SrGa2BC (Cmcm)
functional: ML-DFT-r2SCAN
colour CIELAB (L*): 72.8

Li2CuPd3Se8 (R-3m)
functional: ML-DFT-r2SCAN
colour CIELAB (L*): 74.3

TaHf4Cu4Si4 (No. 87)
functional: ML-DFT-r2SCAN
colour CIELAB (L*): 74.5

Sc2NbAl7Cu24Pd2 (No. 25)
functional: ML-DFT-r2SCAN
colour CIELAB (L*): 81.7

AlRu2Sn2 (No. 59)
functional: ML-DFT-r2SCAN
colour CIELAB (L*): 71.2

NbOs (No. 221)
functional: ML-DFT-r2SCAN
colour CIELAB (L*): 77.8

CuSr4Ga2 (No. 65)
functional: ML-DFT-r2SCAN
colour CIELAB (L*): 77.0

HfTaB2 (Amm2)
functional: ML-DFT-r2SCAN
colour CIELAB (L*): 74.4

Zr3PdGa4 (No. 123)
functional: ML-DFT-r2SCAN
colour CIELAB (L*): 75.9

V3Ga2Tc3H2C3 (No. 47)
functional: ML-DFT-r2SCAN
colour CIELAB (L*): 77.4

SrNi2Pt (No. 160)
functional: ML-DFT-r2SCAN
colour CIELAB (L*): 76.8

SrYBi4 (No. 63)
functional: ML-r2SCAN+rVV10
colour CIELAB (L*): 81.5